Machine-learning estimates, not calculations

We ran surrogate r2SCAN+rVV10 on MgCu2(111) on InF3(0001) (remark: this method failed a lab check: work of separation) and found that its work of separation is 2.28 J/m². We ran surrogate r2SCAN+rVV10 on P6/mmm SrPd5(10-10) on Fm-3m LaTe(100) and found that its work of separation is 2.73 J/m². When SrO(100) on KMgH3(100) is calculated with surrogate r2SCAN+rVV10, the work of separation is 0.24 J/m². We ran surrogate r2SCAN+rVV10 on TiSe2(0001) on InP(100) (remark: this method failed a lab check: work of separation) and found that its work of separation is 0.41 J/m². We ran surrogate r2SCAN+rVV10 on Cmcm ZrGe2(001) on Fm-3m KCl(100) (remark: this method failed a lab check: work of separation) and found that its work of separation is 0.38 J/m². When ThO2(111) on OsAs2(010) is calculated with surrogate r2SCAN+rVV10, the work of separation is 0.64 J/m². When TiSi(210) on KCl(100) is calculated with surrogate r2SCAN+rVV10 (remark: this method failed a lab check: work of separation), the work of separation is 0.36 J/m². When tetragonal MoO2(001) on ScS(100) is calculated with surrogate r2SCAN+rVV10, the work of separation is 1.74 J/m². We ran surrogate r2SCAN+rVV10 on TiRu(100) on Ti9Se2(010) and found that its work of separation is 3.93 J/m². We ran surrogate r2SCAN+rVV10 on BaAgP(10-10) on ZrS2(0001) and found that its work of separation is 0.55 J/m². We ran surrogate r2SCAN+rVV10 on TbNiSb(110) on LiO(11-20) and found that its work of separation is 3.21 J/m². We ran surrogate r2SCAN+rVV10 on F-43m InP(110) on R-3m KErS2(10-14) and found that its work of separation is 0.61 J/m². When Ta5N6(10-10) on Fe2B(001) is calculated with surrogate r2SCAN+rVV10, the work of separation is 4.85 J/m². When PdGe(101) on LaSeF(10-12) is calculated with surrogate r2SCAN+rVV10 (remark: this method failed a lab check: work of separation), the work of separation is 1.17 J/m². We ran surrogate r2SCAN+rVV10 on Imma BaAg2(011) on Pnma SrTa2O6(100) (remark: this method failed a lab check: work of separation) and found that its work of separation is 1.18 J/m². When R-3m Bi4Se3(0001) on Fm-3m Cs2PtCl6(111) is calculated with surrogate r2SCAN+rVV10 (remark: this method failed a lab check: work of separation), the work of separation is 0.26 J/m².